Predictions of a model fitted to DFT (not calculations)

Calculations on Cu5H2F12 (P2_1/c, No. 14) with ML-r2SCAN meta-GGA yield an energy of formation of -1.76 eV/atom.
Calculations on the Al_Ti + Ti_Al antisite pair in TiAl12 intermetallic (R-3, No. 148) (charge: 0) with ML-r2SCAN meta-GGA yield an energy to exchange two nearby atoms of 1.41 eV.